Estimates for ideal, clean interfaces

[estimated r²SCAN+rVV10] P63/mcm Nb5N6(0001) on Fm-3m Li2Te(111) (remark: this method failed a lab check: work of separation): work per unit area to separate the interface into two free surfaces = 1.7 J/m2
[estimated r²SCAN+rVV10] Pd4S(110) (P-421c)/Ru(10-10) (P63/mmc) interface: work per unit area to separate the interface into two free surfaces = 4 J/m2
[estimated r²SCAN+rVV10] Mo5Si3(100) (I4/mcm)/Hf(10-10) (P63/mmc) interface: work per unit area to separate the interface into two free surfaces = 4.6 J/m2
[estimated r²SCAN+rVV10] Pm-3m CuAu3(100) on Pnma SrSnO3(010) (remark: this method failed a lab check: work of separation): work per unit area to separate the interface into two free surfaces = 1.6 J/m2